Machine-learning estimates, not calculations

We ran ML-r2SCAN+rVV10 on cubic K2Pt(110) on top of MoSi2-type OsAl2(101) and found that its work of separation (WoS) is 1.8 J m-2.

We ran ML-r2SCAN+rVV10 on tetragonal Mo2N(001) on top of rhombohedral RbSmS2(0001) (remark: this method failed a lab check: work of separation) and found that its work of separation (WoS) is 0.3 J m-2.

We ran ML-r2SCAN+rVV10 on B3 AlSb(110) on top of orthorhombic ScAlO3(001) and found that its work of separation (WoS) is 0.9 J m-2.

When orthorhombic CaBr2(010) on top of tetragonal Ba2HfS4(001) is calculated with ML-r2SCAN+rVV10, the work of separation (WoS) is 0.4 J m-2.

We ran ML-r2SCAN+rVV10 on body-centered cubic Mo(110) on top of tetragonal YB4(001) and found that its work of separation (WoS) is 3.6 J m-2.

We ran ML-r2SCAN+rVV10 on the Pd(111)/BaWO4(101) interface (remark: this method failed a lab check: a work of adhesion's change between two substrates) and found that its interfacial cleavage energy is 0.7 J m-2.

We ran ML-r2SCAN+rVV10 on hexagonal MoS2(0001) on top of InSe(0001) (P-6m2) and found that its work of separation (WoS) is 0.3 J m-2.

When P21212 Pd7Se4(010) on P-4m2 CdZnTe2(112) [zincblende (110)] is calculated with ML-r2SCAN+rVV10 (remark: this method failed a lab check: work of separation), the work of separation (WoS) is 1 J m-2.

We ran ML-r2SCAN+rVV10 on tetragonal SrGa4(112) on top of cubic InAs(100) (remark: this method failed a lab check: work of separation) and found that its work of separation (WoS) is 1.6 J m-2.

We ran ML-r2SCAN+rVV10 on the Rh(001)/MoB(112) interface (remark: this method has passed no lab check, and failed one on pairs that react) and found that its interfacial cleavage energy is 4.9 J m-2.

When the Al3Sc(111)/Ca-ended CaTiO3(010) interface is calculated with ML-r2SCAN+rVV10 (remark: this method failed a lab check: a work of adhesion's change between two substrates), the interfacial cleavage energy is 1.1 J m-2.

When P63/mmc SrAgP(10-10) on Cmcm TlI(111) is calculated with ML-r2SCAN+rVV10, the work of separation (WoS) is 0.7 J m-2.

When monoclinic Ir4Si5(100) on top of SiC(111)A (F-43m) is calculated with ML-r2SCAN+rVV10 (remark: this method failed a lab check: work of separation), the work of separation (WoS) is 3.4 J m-2.

When tetragonal AlInAs2(001) [zincblende (100)] on top of orthorhombic LaAsTe(001) is calculated with ML-r2SCAN+rVV10, the work of separation (WoS) is 0.8 J m-2.

When CrB-type TaB(001) on top of monoclinic Ni5Ge3(110) is calculated with ML-r2SCAN+rVV10, the work of separation (WoS) is 4.3 J m-2.

We ran ML-r2SCAN+rVV10 on trigonal HfSe2(0001) on top of cubic Cs2GeF6(111) and found that its work of separation (WoS) is 0.2 J m-2.

We ran ML-r2SCAN+rVV10 on I-4 Ni3P(110) on Pm-3m VTc(110) and found that its work of separation (WoS) is 4 J m-2.

When hexagonal MnAs(10-10) on top of tetragonal NbAs(001) is calculated with ML-r2SCAN+rVV10, the work of separation (WoS) is 2.8 J m-2.

We ran ML-r2SCAN+rVV10 on orthorhombic Ni2Si(001) on top of wurtzite-derived Zn2PN3(100) (remark: this method failed a lab check: work of separation) and found that its work of separation (WoS) is 1.8 J m-2.

We ran ML-r2SCAN+rVV10 on hexagonal AlB2(10-12) on top of tetragonal NbRu(110) and found that its work of separation (WoS) is 4.2 J m-2.

When rhombohedral LiRhO2(0001) on top of cubic RbI(100) is calculated with ML-r2SCAN+rVV10, the work of separation (WoS) is 0.6 J m-2.

When rhombohedral KNdTe2(10-14) on top of cubic K2SnCl6(110) is calculated with ML-r2SCAN+rVV10, the work of separation (WoS) is 0.3 J m-2.

We ran ML-r2SCAN+rVV10 on Pa-3 RuSe2(100) on P-42m AgIn5Se8(001) and found that its work of separation (WoS) is 0.8 J m-2.

We ran ML-r2SCAN+rVV10 on TiSi2(111) (Fddd) on top of trigonal SrMg2Bi2(10-11) (remark: this method failed a lab check: work of separation) and found that its work of separation (WoS) is 1 J m-2.